# Neural-network predictions for known or invented materials (not first-principles results)

CaSn(BO3)2 in R-3, at 300 K / ML-r2SCAN meta-GGA / lattice thermal conductivity without isotope scattering: 11.3 W/m-K
KSbTeO6 in P-31c, at 300 K / ML-r2SCAN meta-GGA / lattice thermal conductivity without isotope scattering: 7.1 W/m-K
LiInTe₂ in I4̄2d / ML-r2SCAN meta-GGA / Tr(κ_L)/3 of the isotopically pure material at 300 K (BTE, r2SCAN functional): 4.5 W/m-K
K₂CdGeTe₃Se in Cm / ML-r2SCAN meta-GGA / Tr(κ_L)/3 of the isotopically pure material at 300 K (BTE, r2SCAN functional): 0.56 W/m-K
Zr₂N₂Te in P2₁/m / ML-r2SCAN meta-GGA / Tr(κ_L)/3 of the isotopically pure material at 300 K (BTE, r2SCAN functional): 8.8 W/m-K
FrTa3CoO5 in P212121, at 300 K / ML-r2SCAN+U / lattice thermal conductivity without isotope scattering: 4.6 W/m-K
LiAl₅AgAsS₁₀ in P1, at 300 K / ML-r2SCAN meta-GGA / lattice thermal conductivity without isotope scattering: 1.89 W/m-K
Cr2S3 in P-3, at 300 K / ML-r2SCAN meta-GGA / lattice thermal conductivity without isotope scattering: 13.4 W/m-K
ordered MgTe₀.₇₅Se₀.₂₅ in I4̄2m, temperature: 300 / ML-r2SCAN+rVV10 / Tr(κ_L)/3 of the isotopically pure material at 300 K (BTE, r2SCAN functional): 10.7 W/m-K
BaSrSb2 in P-62m, at 300 K / ML-r2SCAN+rVV10 / lattice thermal conductivity without isotope scattering: 2.33 W/m-K
Mg₂SnSiAs₄ in I4̄ / ML-r2SCAN meta-GGA / Tr(κ_L)/3 of the isotopically pure material at 300 K (BTE, r2SCAN functional): 14.1 W/m-K
K₂Li₄SbAs in Pmm2 / ML-r2SCAN meta-GGA / Tr(κ_L)/3 of the isotopically pure material at 300 K (BTE, r2SCAN functional): 1.67 W/m-K
Li₂BaTa₂O₇ in I4/mmm, at 300 K / ML-r2SCAN meta-GGA / lattice thermal conductivity without isotope scattering: 4.8 W/m-K
FrAlS2 in P2/m, at 300 K / ML-r2SCAN+rVV10 / lattice thermal conductivity without isotope scattering: 1.33 W/m-K
CsPrMgTe₃ in Cmcm, at 300 K / ML-r2SCAN meta-GGA / lattice thermal conductivity without isotope scattering: 0.80 W/m-K
HfTi₂Co₄Sb₄ in I4̄2m, at 300 K / ML-r2SCAN meta-GGA / lattice thermal conductivity without isotope scattering: 10.5 W/m-K
Ca4As2O9 in P-3c1, at 300 K / ML-r2SCAN meta-GGA / lattice thermal conductivity without isotope scattering: 2.46 W/m-K
C₆O₃N₆ in F222, at 300 K / ML-r2SCAN meta-GGA / lattice thermal conductivity without isotope scattering: 5.9 W/m-K
CaZrO₃ in R3̄, at 300 K / ML-r2SCAN meta-GGA / lattice thermal conductivity without isotope scattering: 9.7 W/m-K
SiPbAu₄S₆ in C222 / ML-r2SCAN+rVV10 / Tr(κ_L)/3 of the isotopically pure material at 300 K (BTE, r2SCAN functional): 0.63 W/m-K
Lu₂CaMnO₆ in P2₁/c, at 300 K / ML-r2SCAN+U / lattice thermal conductivity without isotope scattering: 3.8 W/m-K
In₄SnSb₂Se in I4̄2m / ML-r2SCAN meta-GGA / Tr(κ_L)/3 of the isotopically pure material at 300 K (BTE, r2SCAN functional): 5.6 W/m-K
Ca2GeO4 in P21/c, at 300 K / ML-r2SCAN meta-GGA / lattice thermal conductivity without isotope scattering: 2.58 W/m-K
Ba10As2P8Au in I4122 / ML-r2SCAN+rVV10 / Tr(κ_L)/3 of the isotopically pure material at 300 K (BTE, r2SCAN functional): 1.20 W/m-K
Ca₃H₂Se₂ in R3̄m, temperature: 300 / ML-r2SCAN+rVV10 / Tr(κ_L)/3 of the isotopically pure material at 300 K (BTE, r2SCAN functional): 7.3 W/m-K
Ba₄Bi₆O₁₂Te in I4̄3m, at 300 K / ML-r2SCAN meta-GGA / lattice thermal conductivity without isotope scattering: 0.86 W/m-K
Ni₂InNbO₆ in R3, at 300 K / ML-r2SCAN+U / lattice thermal conductivity without isotope scattering: 8.3 W/m-K
C6HCl4NO2 in P-1, at 300 K / ML-r2SCAN meta-GGA / lattice thermal conductivity without isotope scattering: 1.37 W/m-K
LiB₆O₉F in P4̄, at 300 K / ML-r2SCAN meta-GGA / lattice thermal conductivity without isotope scattering: 4.9 W/m-K
GdSiTe₃ in Pc, at 300 K / ML-r2SCAN+rVV10 / lattice thermal conductivity without isotope scattering: 0.92 W/m-K
CsNdZnPo₃ in Cmcm / ML-r2SCAN+rVV10 / Tr(κ_L)/3 of the isotopically pure material at 300 K (BTE, r2SCAN functional): 0.77 W/m-K
K2Y2P2S2O13 in Cm / ML-r2SCAN meta-GGA / Tr(κ_L)/3 of the isotopically pure material at 300 K (BTE, r2SCAN functional): 0.99 W/m-K